Task: estimate the ML-r²SCAN result for tetragonal CuPdHf4 (P4/mmm, no. 123).
Answer: modulus of rigidity (G) 58 GPa

Q: What does ML-HSE give for the (100) facet of monoclinic MnGeBO5 (P2_1/m, no. 11) (from the bulk band edges)?
A: The E_vac − E_VBM is 8.6 eV.

Q: What does ML-r²SCAN with HSE06's shift give for glassy silicon lanthanum boron aluminum oxynitride (Si0.56La0.3B0.1Al0.04O0.872N0.606) (remark: a learned potential made the glass; this method failed a lab check)?
A: The estimated optical band gap (Tauc) is 4.6 eV.

Q: What does ML-r²SCAN give for rhombohedral Ti4Cd3SrO12 (R3, no. 146)?
A: The compression modulus is 177 GPa.

Q: What does an ML model of the study of a defect (r²SCAN+rVV10, against HSE06's band edges) give for the point defect Cr_{Zn} in tetragonal Zn2TeSe (P-4m2, no. 115) (remark: further charges may be stable)?
A: The mid-gap defect formation energy in the most favourable chemical-potential limit is 0.8 eV.

Q: What does ML-r²SCAN give for the (121) surface of CoAs2O4 (P42/m)?
A: The E_vac − E_VBM is 5.1 eV.

Q: What does ML-r²SCAN give for the neutral point defect V_{Ta} in monoclinic Ta3GaO9 (P2_1/m, no. 11) (Ta-rich limit)?
A: The formation energy is 15.4 eV.

Task: estimate the ML-r²SCAN+rVV10 result for an Ag(001)/CoSi2(110) stack (remark: this method failed a lab check).
Answer: separation work 2.3 J m-2

Task: estimate the ML-r²SCAN+rVV10 result for monoclinic HfAgKS3 (P2_1/m, no. 11).
Answer: effective mass of electrons 0.8 m₀

Task: estimate the ML-r²SCAN result for the (10-11) facet of trigonal Al2BaGe6As2 (P-3m1, no. 164).
Answer: work function Φ 4.1 eV

Q: What does ML-r²SCAN give for glassy aluminum calcium oxynitride (Al0.66Ca0.34O0.707N0.415) (remark: a learned potential made the glass)?
A: The ε(0) is 11.

Task: estimate the ML-r²SCAN with HSE06 band edges result for the point defect K_{As} in monoclinic calcium pyroarsenate (C2/c, no. 15) (Δμ at the growth limit of lowest defect ΔH_f) (remark: further charges may be stable).
Answer: defect formation energy at mid-gap 4.8 eV

Task: estimate the ML-GGA-PBEsol result for tetragonal Zn4Cu (I4/m, no. 87).
Answer: compression modulus 111 GPa

Task: estimate the ML-r²SCAN result for orthorhombic barium nitridoborate (P2_12_12_1, no. 19) (remark: without LO-TO splitting).
Answer: top zone-centre optical mode 1741 1/cm

Task: estimate the ML-r²SCAN result for orthorhombic Ta3C2 (Fddd, no. 70).
Answer: estimated electronic band gap 0.0 eV

Task: estimate the ML-r²SCAN with HSE06 band edges result for the point defect V_{K} in monoclinic BiAlK (P2_1/c, no. 14) (remark: further charges may be stable).
Answer: charge-state transition level (0/-1) referenced to the VBM 0.1 eV

Q: What does ML-HSE give for rhombohedral TiCdCr2Se6 (R3, no. 146)?
A: The estimated electronic band gap is 0.7 eV.

Q: What does ML-r²SCAN+rVV10 give for tetragonal lanthanum scandate (I4mm, no. 107)?
A: The modulus of rigidity (G) is 76 GPa.

Q: What does an ML model of a dielectric-dependent hybrid with spin–orbit coupling give for the interface of KNbO3 with YLuO3, strained to LaScO3 (001) (remark: this method failed a lab check)?
A: The valence band offset (KNbO3 relative to YLuO3) is -0.1 eV.

Q: What does ML-r²SCAN+U give for monoclinic V2Co2MgO8 (Pm, no. 6)?
A: The effective mass of electrons is 8 m₀.

Task: estimate the ML model of the study of adsorption in HSE06+D4 (starting from r²SCAN+rVV10's structures) result for the (0001) surface of RbCo2Se3 (P-3m1).
Answer: ΔE_ads of O (HSE06-D4) 1.9 eV

Q: What does ML-r²SCAN give for crystalline Os3ZrN4 on amorphous HfSiO4 (remark: a learned potential made the glass)?
A: The unrelaxed work of separation is 1.0 J m-2.

Task: estimate the ML-r²SCAN+rVV10 result for amorphous Zn65Fe23Si12 oxide (remark: a learned potential made the glass).
Answer: E-modulus 89 GPa

Task: estimate the ML-r²SCAN+rVV10 result for Co at infinite dilution in rhombohedral tellurium (R-3m, no. 166).
Answer: solution energy relative to the elemental solute 0.2 eV